Calculated results with some random noise added

## monoclinic Ga2O3, nearest-neighbour pair of an empty O lattice site and Si on the Ga sublattice
approximate HSE06 results
remark: Si_Ga–v_O(+3) has rearranged away from the named sites
transition level above valence band (+3/+1): 3.23 eV

## 4H-SiC, As occupying one Si site next to N at an interstitial site
approximate HSE06 results
+1/0 level relative to the VBM: 1.75 eV